P6/mmm AlB2(10-11) on I4/mcm Hf2Si(101) was studied in ML-r²SCAN+rVV10 (remark: this method failed a lab check), where its work of separation W_sep equals 3.18 J m⁻².
The point defect Cl_O in BiSbB6O12 (P2, #3) was studied in ML-DFT-HSE06 (remark: further charges may be stable), where its (0/+1) level relative to the valence band maximum equals 3.78 eV.
NaZn(OH)3·3H2O (P-1, #2) was studied in ML-r²SCAN+rVV10, where its hole effective mass mh* equals 14.1 mₑ.
TbFe2Si2 (I4/mmm, #139) was studied in ML-DFT-r2SCAN, where its ρ(300 K) equals 17.8 μΩ·cm.
Within ML-DFT-r2SCAN, Zr0.72Sn0.28O0.26N1.16 glass (remark: a learned potential made the glass) is found to have a static relative permittivity εr of 27.8.
The neutral point defect V_Fe in Pd2W(CFe)8 (I4/mcm, #140) (μ_Fe at the Fe-rich limit) was studied in ML-DFT-r2SCAN, where its formation enthalpy equals 1.44 eV.
Within ML-r²SCAN with HSE06's shift, P56In20Sb16Se8 glass (remark: a learned potential made the glass; this method failed a lab check) is found to have a predicted Tauc optical gap of 0.89 eV.
the bcc Cr(100)/cubic CsPbCl3(100) interface was studied in ML-r²SCAN+rVV10 with HSE06 band edges (remark: this method failed a lab check), where its n-type Schottky barrier height equals 0.53 eV.
a Pd(111)/NbO(110) stack was studied in ML-r²SCAN+rVV10 (remark: this method failed a lab check), where its work of separation W_sep equals 3.63 J m⁻².
Within ML-DFT-r2SCAN, GdY17Ga6O36(11-2) (Cm, #8) (from the bulk band edges) is found to have a VBM depth below vacuum of 6.19 eV.
Within ML-DFT-r2SCAN, Mg3ScN3(301) (Ima2, #46) (from the bulk band edges) is found to have a VBM depth below vacuum of 3.71 eV.
LiTbMo2O8 (P2/c, #13) was studied in ML-DFT-HSE06 (remark: 4f levels left out), where its predicted bandgap equals 4.52 eV.
Within ML-r²SCAN+rVV10 with HSE06 band edges, the point defect Cd_i in HgCd2S3 (Cmc21, #36) (growth conditions giving the lowest defect formation energy) (remark: further charges may be stable) is found to have a formation energy ΔEf with the Fermi level at the center of the bandgap of 1.07 eV.
Within ML-DFT-r2SCAN, a film of Zr3Mo on amorphous Al2O3 (remark: a learned potential made the glass; this method failed a lab check) is found to have an effective workfunction Φ_eff of 3.67 eV.
ZrIr3 on GaN(10-10) was studied in ML-r²SCAN with HSE06 band edges (remark: this method failed a lab check), where its n-type Schottky barrier height equals 1.20 eV.
Within ML-r²SCAN+rVV10, Se60Zr29Ag11 glass (remark: a learned potential made the glass) is found to have a ρ of 5.77 g/cm³.